Neural-network predictions (not simulated directly)

silver indium disulfide (AgInS2) (Pna21, #33), Ag_i, in the growth that favours it most by ML-r2SCAN with HSE06 band edges (remark: further charges may be stable) -> formation energy with Fermi level in mid gap 0.55 eV
CsZnF3 (P63/mmc), Ba on Cs's site, in the growth that favours it most by ML-r2SCAN with HSE06 band edges (remark: further charges may be stable) -> formation energy with Fermi level in mid gap -0.36 eV
Hf2RhIrAs2 (Pm), C on As's site, in the growth that favours it most by ML-r2SCAN with HSE06 band edges (remark: further charges may be stable) -> formation energy with Fermi level in mid gap 5.14 eV
SnN4 (P41212), O on N's site, in the growth that favours it most by ML-r2SCAN with HSE06 band edges (remark: further charges may be stable) -> formation energy with Fermi level in mid gap 1.29 eV